Machine-learning estimates, not calculations

diamond cubic Si, single Ni interstitial and one C atom in an interstitial position on neighbouring sites by ML-predicted HSE06 (remark: shallow levels aren't counted) → 0/-1 ionization level above the VBM 0.98 eV
bixbyite In2O3, one Na atom in an interstitial position paired with the Mg-on-In substitution at nearest-neighbour distance by ML-predicted HSE06 (remark: shallow levels aren't counted) → +1/0 level relative to the VBM 0.37 eV
α-Al2O3, O interstitial immediately neighbouring Te on the O sublattice by ML-estimated HSE06 (remark: shallow levels aren't counted) → transition level above valence band (+2/+1) 2.08 eV
quartz-type GeO2, Cl_O-N_O pair by ML-predicted HSE06 (remark: shallow levels aren't counted) → +2/+1 ionization level above the VBM 0.74 eV
β-Ga2O3, 1NN complex of Ti at a site normally held by Ga with Ta at a site normally held by Ga by estimated HSE06 → reaction energy gain for Ta_Ga(+1) + Ti_Ga(+1) → Ta_Ga–Ti_Ga(+2) -0.11 eV
tetragonal SrTiO3, 1NN complex of the Cu_Ti substitutional defect with a single C atom replacing O by ML-estimated HSE06 → charge-conserving binding energy for C_O(+6) + Cu_Ti(-1) → C_O–Cu_Ti(+5) 1.68 eV
monoclinic HfO2, Li_i interstitial beside interstitial H by ML-predicted HSE06 → neutral binding energy 3.36 eV
4H-SiC, substitutional aluminum on the silicon sublattice next to an extra, interstitial fluorine atom by estimated HSE06 → stabilization energy of the pair in Al_Si(-1) + F_i(-1) → Al_Si–F_i(-2) -0.27 eV
InGaAs2 (P-4m2), interstitial Nb diffusion, ordered zinc-blende, charge +2 by estimated HSE06 → energy barrier for diffusion (excluding formation) 1.26 eV
wurtzite GaN, nearest-neighbor pair of tellurium replacing a nitrogen atom and carbon on the nitrogen site by ML-estimated HSE06 → fixed-charge binding energy (q = +2) 1.3 eV
wurtzite AlN, Fe on Al's site next to Si on N's site by surrogate HSE06 → reaction energy gain for Fe_Al(0) + Si_N(+3) → Fe_Al–Si_N(+3) 1.73 eV
zinc-blende ZnTe, complex of an Ag_Zn substitution and a missing Zn atom by estimated HSE06 (remark: shallow levels aren't counted) → ε(-2/-3) referenced to the valence band edge 1 eV